Ni2RhPt3 (P312)
functional: ML-DFT-r2SCAN
compression modulus: 239 GPa

NiSr3O6 (Ia-3)
functional: ML-r2SCAN+U
compression modulus: 91 GPa